According to ML-r²SCAN, Pb in the Ti matrix (T = 450 K) has a Gibbs free energy of grain boundary segregation of -0.4 eV.